# Estimates from a network trained on simulations (not simulated directly)

[an ML model of a dielectric-dependent hybrid with spin–orbit coupling] AgNbO3/KNb0.5Sb0.5O3 on LSAT(001) (remark: this method failed a lab check): conduction band offset ΔEc (positive if lower in AgNbO3) = 1.47 eV
[an ML model of a dielectric-dependent hybrid with spin–orbit coupling] KNbO3/AgTa0.75Nb0.25O3 heterostructure, strained to SrZr0.5Ti0.5O3 (001) (remark: this method failed a lab check): conduction band offset ΔEc (positive if lower in KNbO3) = 0.48 eV